* GaVF₈ (P2₁/c): ML-r2SCAN+U+rVV10 predicted Eg 3.0 eV
* Sr₂CoCuSb₂ (P6̄m2): ML-r2SCAN plasma frequency 1.4 eV